Values estimated by a neural network for possibly hypothetical materials (not calculations):

Compound & Space group & Method & E_f [eV atom⁻¹] \\
\hline
Pr6Ti2Fe13Ni2Ge3 & P4mm & ML-r2SCAN & -0.2 \\
SrMg4Ag2 & P42/mnm, #136 & ML-PBEsol & -0.2 \\
CaTiSi2 & Amm2, #38 & ML-r2SCAN+rVV10 & -0.6 \\
Sc5Co4Al & P4/mmm & ML-r2SCAN & -0.3 \\
CsAgHg2I6 & R-3, #148 & ML-r2SCAN+rVV10 & -0.6 \\
Rb2NpPu2S6 & C2/m & ML-r2SCAN+rVV10 & -1.9 \\
NbVSb4 & P4/nbm, #125 & ML-r2SCAN & -0.1 \\
manganese(IV) carbonate (Mn(CO3)2) & P21/c, #14 & ML-r2SCAN+U & -1.5 \\
MnAg2Ge3Te3S4 & I-4 & ML-r2SCANh & -0.3 \\
Sc4ZnGe7 & I-4m2, #119 & ML-r2SCAN & -0.5 \\
Y4Tl3In3Si8 & P-62m, #189 & ML-r2SCAN & -0.3 \\
Rb2TiIn4P8O27 & C2, #5 & ML-r2SCAN+U & -2.5 \\